* film of monoclinic In6S7(001) on rhombohedral LaCuO2(01-12): ML-r2SCAN+rVV10 with HSE06 band edges valence band offset Ev(In6S7) − Ev(LaCuO2) 1.10 eV
* film of trigonal BaMg2Sb2(10-11) on hexagonal MoS2(0001): ML-r2SCAN+rVV10 with HSE06 band edges valence band offset Ev(BaMg2Sb2) − Ev(MoS2) 1.22 eV